Learned estimates of DFT results for possibly hypothetical materials:

## single-layer MoSe$_2$/PtTe$_2$ interface
ML-r2SCAN+rVV10 with HSE06 band edges results
remark: this method failed a lab check
electron barrier: 0.62 eV

## single-layer Bi$_2$Te$_3$/Td-MoTe$_2$ interface
ML-r2SCAN+rVV10 with HSE06 band edges results
remark: this method failed a lab check
electron barrier: -0.20 eV

## single-layer HfS$_2$/Pb(110) interface
ML-r2SCAN+rVV10 with HSE06 band edges results
remark: this method failed a lab check
electron barrier: 0.24 eV

## single-layer MoSe$_2$/Nb(100) interface
ML-r2SCAN+rVV10 with HSE06 band edges results
remark: this method failed a lab check
electron barrier: 0.76 eV

## single-layer WSSe (Se side down)/Ni(100) interface
ML-r2SCAN+rVV10 with HSE06 band edges results
remark: this method failed a lab check
electron barrier: 0.98 eV

## monolayer PdSe2 on Td-WTe2
ML-r2SCAN+rVV10 with HSE06 band edges results
remark: this method failed a lab check
electron barrier: 1.09 eV

## single-layer MoSe$_2$/Cd(0001) interface
ML-r2SCAN+rVV10 with HSE06 band edges results
remark: this method failed a lab check
electron barrier: 0.38 eV

## single-layer MoSi$_2$N$_4$/ZrSiS interface
ML-r2SCAN+rVV10 with HSE06 band edges results
remark: this method failed a lab check
electron barrier: 1.26 eV

## single-layer SnO/IrO$_2$(110) interface
ML-r2SCAN+rVV10 with HSE06 band edges results
remark: this method failed a lab check
electron barrier: 2.24 eV

## monolayer GeSe on Co(0001)
ML-r2SCAN+rVV10 with HSE06 band edges results
remark: this method failed a lab check
electron barrier: 0.98 eV

## monolayer WSSe (Se side down) on IrO2(110)
ML-r2SCAN+rVV10 with HSE06 band edges results
remark: this method failed a lab check
electron barrier: 1.92 eV

## single-layer α-In$_2$Se$_3$ (octahedral In down)/NbN(100) interface
ML-r2SCAN+rVV10 with HSE06 band edges results
remark: this method failed a lab check
electron barrier: -0.41 eV

## single-layer SnS/NbN(100) interface
ML-r2SCAN+rVV10 with HSE06 band edges results
remark: this method failed a lab check
electron barrier: 0.53 eV

## single-layer ZrS$_2$/Ta$_2$Se interface
ML-r2SCAN+rVV10 with HSE06 band edges results
remark: this method failed a lab check
electron barrier: 0.26 eV

## single-layer BiOBr/ZrTe$_2$ interface
ML-r2SCAN+rVV10 with HSE06 band edges results
remark: this method failed a lab check
electron barrier: 0.13 eV

## single-layer Bi$_2$Te$_3$/1T-TaS$_2$ interface
ML-r2SCAN+rVV10 with HSE06 band edges results
remark: this method failed a lab check
electron barrier: 0.06 eV

## single-layer HfS$_2$/Zr(10-10) interface
ML-r2SCAN+rVV10 with HSE06 band edges results
remark: this method failed a lab check
electron barrier: 0.48 eV

## single-layer InSe/Td-MoTe$_2$ interface
ML-r2SCAN+rVV10 with HSE06 band edges results
remark: this method failed a lab check
electron barrier: 0.73 eV

## monolayer PtTe2 on Cr(110)
ML-r2SCAN+rVV10 with HSE06 band edges results
remark: this method failed a lab check
electron barrier: 1.03 eV

## single-layer MoSi$_2$N$_4$/TiSe$_2$ interface
ML-r2SCAN+rVV10 with HSE06 band edges results
remark: this method failed a lab check
electron barrier: 1.79 eV

## single-layer InSe/Cu(111) interface
ML-r2SCAN+rVV10 with HSE06 band edges results
remark: this method failed a lab check
electron barrier: 0.23 eV

## single-layer Sb$_2$Te$_3$/IrO$_2$(110) interface
ML-r2SCAN+rVV10 with HSE06 band edges results
remark: this method failed a lab check
electron barrier: 0.07 eV